Output of a DFT surrogate (not simulated directly).

Calculations on monoclinic Pd<sub>8</sub>Cu<sub>2</sub>Ga (No. 12) with ML-r²SCAN yield an incompressibility of 176 GPa. Calculations on HfIr<sub>3</sub>/CdS (000-1) with ML-r²SCAN yield a γ<sub>int</sub> of 0.47 J/m^2.